Machine-learning estimates, not calculations

Crystal & Theory & Remark & Result \\
\hline
Os(0001)/Ti-terminated Mn5Si3-type Ti$_{5}$Si$_{3}$(10$\bar{1}$1) interface & surrogate r2SCAN+rVV10 & this method has passed no lab check, and failed one on pairs that react & work of separation (WoS) 4.67 J m-2 \\
Pnma ThS$_{2}$(001) covered by P2$_{1}$/m PbTi$_{3}$O$_{7}$(001) & surrogate r2SCAN+rVV10 & - & work of interfacial separation 1.18 J m-2 \\
I4/mcm Nb$_{5}$Si$_{3}$(110) covered by Pm$\bar{3}$m YB$_{6}$(111) & surrogate r2SCAN+rVV10 & - & work of interfacial separation 3.09 J m-2 \\
Pmmn TaNi3(010) on P63/mcm Hf5Ge3(10-11) & surrogate r2SCAN+rVV10 & - & work of interfacial separation 4.29 J m-2 \\
Fm$\bar{3}$m Au(111) covered by Pnma Co$_{2}$Si(001) & surrogate r2SCAN+rVV10 & - & work of interfacial separation 2.88 J m-2 \\
I4$_{1}$/a CaZnF$_{4}$(101) covered by P2$_{1}$/c Ba$_{2}$TiO$_{4}$(001) & surrogate r2SCAN+rVV10 & - & work of interfacial separation 0.98 J m-2 \\
I4$_{1}$/amd Mo$_{2}$N(101) covered by Pmmn CuTe(001) & surrogate r2SCAN+rVV10 & - & work of interfacial separation 2.08 J m-2 \\
P6$_{3}$/mmc Tl(10$\bar{1}$0) covered by I4$_{1}$md NbP(101) & surrogate r2SCAN+rVV10 & - & work of interfacial separation 1.48 J m-2 \\